ML-HSE06 with spin–orbit coupling predicts that the AlAsP (6.25% P)/In<sub>0.5625</sub>Al<sub>0.25</sub>Ga<sub>0.1875</sub>P interface, coherently strained to (001)-oriented GaAs (remark: this method failed a lab check) has a VBM of the first layer relative to the second layer of 0.02 eV.

ML-HSE06 with spin–orbit coupling gives the GaAsP (6.25% P)/In<sub>0.125</sub>Al<sub>0.3125</sub>Ga<sub>0.5625</sub>As interface, coherently strained to (001)-oriented GaAs (remark: this method failed a lab check) a VBM of the first layer relative to the second layer of 0.10 eV.

ML-HSE06 with spin–orbit coupling predicts that the Zn<sub>0.4375</sub>Mg<sub>0.5625</sub>S<sub>0.5625</sub>Se<sub>0.4375</sub>/CdSSe (37.5% Se) interface, coherently strained to (001)-oriented In<sub>0.375</sub>Al<sub>0.625</sub>As (remark: this method failed a lab check) has a VBM of the first layer relative to the second layer of -0.35 eV.

ML-HSE06 with spin–orbit coupling gives the In<sub>0.125</sub>Al<sub>0.875</sub>As<sub>0.3125</sub>P<sub>0.6875</sub>/AlP interface, coherently strained to (110)-oriented Ge (remark: this method failed a lab check) a VBM of the first layer relative to the second layer of 0.19 eV.

ML-HSE06 with spin–orbit coupling gives AlAs0.0625Sb0.9375/Al0.3125Ga0.6875Sb on GaAs(001) (remark: this method failed a lab check) a VBM of the first layer relative to the second layer of -0.37 eV.

ML-HSE06 with spin–orbit coupling predicts that the InAlP (62.5% In)/In<sub>0.5</sub>Al<sub>0.125</sub>Ga<sub>0.375</sub>As<sub>0.6875</sub>Sb<sub>0.3125</sub> interface, coherently strained to (001)-oriented GaAs (remark: this method failed a lab check) has a VBM of the first layer relative to the second layer of -1.19 eV.

ML-HSE06 with spin–orbit coupling gives In0.9375Al0.0625P/In0.4375Al0.5625Sb on In0.75Al0.25As(001) (remark: this method failed a lab check) a VBM of the first layer relative to the second layer of -1.02 eV.

ML-HSE06 with spin–orbit coupling gives the AlGaAs (25% Al)/Ge interface, coherently strained to (001)-oriented GaAs<sub>0.9375</sub>Sb<sub>0.0625</sub> (remark: this method failed a lab check) a VBM of the first layer relative to the second layer of -0.71 eV.